Machine-learning estimates for real and hypothetical materials (not first-principles results).

formula  space group  theory  result
SrB$_9$N  R$\bar{3}$m  ML-r2SCAN  elastic constant (C12) 74 GPa
La3Ag3Te4Se3  P2/m  ML-r2SCAN+rVV10  distance to the next valence band 0.075 eV
MgCuPdIn  F-43m  ML-r2SCAN  states at the Fermi level 0.282 per eV per atom
ZnRuY$_3$  Fmmm  ML-r2SCAN  interband ε2 (2 eV) 18.1